Machine-learning estimates, not calculations

With estimated r²SCAN+rVV10, we obtain for the trigonal Ti6O(0001)/B2 TbZn(110) interface a work of separation of 3.1 J/m^2.
Calculations on the orthorhombic Cr3C2(001)/hexagonal Hf3Al3C5(0001) interface with estimated r²SCAN+rVV10 yield a work of separation of 3.5 J/m^2.
With estimated r²SCAN+rVV10, we obtain for CaF2(111) with a Hf(0001) overlayer (remark: this method failed a lab check: a work of adhesion's change between two substrates) a work of separation of 0.7 J/m^2.
With estimated r²SCAN+rVV10, we obtain for Cmce Ga(001) on P63/mmc Sr(0001) a work of separation of 2.1 J/m^2.
With estimated r²SCAN+rVV10, we obtain for the rhombohedral RbTmO2(10-14)/SiO2(100) (I-42d) interface a work of separation of 1.8 J/m^2.
With estimated r²SCAN+rVV10, we obtain for the cubic Mo3Si(100)/tetragonal FePt(001) interface a work of separation of 4.5 J/m^2.
Calculations on the cubic Cu3Au(100)/t-HfO2(100) interface with estimated r²SCAN+rVV10 (remark: this method failed a lab check: work of separation) yield a work of separation of 1.4 J/m^2.
With estimated r²SCAN+rVV10, we obtain for the trigonal AlPO4(0001)/rhombohedral MgTiO3(0001) interface a work of separation of 2.2 J/m^2.
Calculations on the CaCu5-type YCo5(10-10)/tetragonal Nb4O5(100) interface with estimated r²SCAN+rVV10 yield a work of separation of 4.4 J/m^2.
Calculations on the cubic TiC(100)/hexagonal Pt2Ge(10-10) interface with estimated r²SCAN+rVV10 yield a work of separation of 3.1 J/m^2.
With estimated r²SCAN+rVV10, we obtain for P63/mmc C(0001) on Cmcm TaB(001) a work of separation of 1.1 J/m^2.
Calculations on LiCl(110) with an Y(0001) overlayer with estimated r²SCAN+rVV10 (remark: this method failed a lab check: a work of adhesion's change between two substrates) yield a work of separation of 0.7 J/m^2.
With estimated r²SCAN+rVV10, we obtain for the cubic ScAl3(111)/rhombohedral SnSb2Te4(0001) interface (remark: this method failed a lab check: work of separation) a work of separation of 0.8 J/m^2.
With estimated r²SCAN+rVV10, we obtain for the orthorhombic Fe3C(110)/tetragonal MnPd(110) interface a work of separation of 3.4 J/m^2.
Calculations on P6/mmm TaB2(0001) on P63/mmc Li3P(0001) with estimated r²SCAN+rVV10 (remark: this method failed a lab check: work of separation) yield a work of separation of 1.8 J/m^2.
Calculations on P63/mmc Hf2S(0001) on P6/mmm SrAg5(10-10) with estimated r²SCAN+rVV10 yield a work of separation of 2.7 J/m^2.
With estimated r²SCAN+rVV10, we obtain for the body-centered cubic Li(100)/orthorhombic TiSi(110) interface a work of separation of 1.8 J/m^2.
Calculations on the hexagonal YSi2(11-20)/cubic BAs(111)A interface with estimated r²SCAN+rVV10 (remark: this method failed a lab check: work of separation) yield a work of separation of 1.5 J/m^2.
With estimated r²SCAN+rVV10, we obtain for the rhombohedral PdCoO2(01-12)/orthorhombic NiSi(001) interface a work of separation of 2.5 J/m^2.
Calculations on the B2 NdCd(110)/face-centered cubic Pt(111) interface with estimated r²SCAN+rVV10 yield a work of separation of 4.1 J/m^2.
Calculations on the tetragonal LaOF(100)/orthorhombic LaYO3(100) interface with estimated r²SCAN+rVV10 yield a work of separation of 1.3 J/m^2.
Calculations on the tetragonal SrNb4O6(001)/cubic HfRu(100) interface with estimated r²SCAN+rVV10 yield a work of separation of 2.4 J/m^2.
Calculations on Pm-3n Nb3Au(100) on Pm-3m NdCd(110) with estimated r²SCAN+rVV10 yield a work of separation of 2.8 J/m^2.
With estimated r²SCAN+rVV10, we obtain for the tetragonal TaP(101)/face-centered cubic Au(100) interface a work of separation of 2.8 J/m^2.
With estimated r²SCAN+rVV10, we obtain for the cubic FeRh(111)/orthorhombic PdGe(011) interface a work of separation of 2.9 J/m^2.
Calculations on the orthorhombic BaPdS2(110)/tetragonal CuInS2(101) interface with estimated r²SCAN+rVV10 yield a work of separation of 0.6 J/m^2.
With estimated r²SCAN+rVV10, we obtain for the orthorhombic Y4C5(110)/tetragonal NbPd3(001) interface a work of separation of 3 J/m^2.
Calculations on the tetragonal Ta2Ni(110)/rhombohedral Bi2Te2S(0001) interface with estimated r²SCAN+rVV10 (remark: this method failed a lab check: work of separation) yield a work of separation of 2.1 J/m^2.
With estimated r²SCAN+rVV10, we obtain for Cmcm Pd3Te2(021) on Fm-3m Cu(111) a work of separation of 2.1 J/m^2.
Calculations on P-6m2 NbN(10-11) on Pmmn TaNi3(010) with estimated r²SCAN+rVV10 yield a work of separation of 4.3 J/m^2.
With estimated r²SCAN+rVV10, we obtain for β-gallia-type Ga2O3(010) with an Al(111) overlayer (remark: this method failed a lab check: a work of adhesion's change between two substrates) a work of separation of 2.2 J/m^2.
Calculations on the orthorhombic TiSi(110)/rhombohedral PdCoO2(01-15) interface with estimated r²SCAN+rVV10 yield a work of separation of 3.7 J/m^2.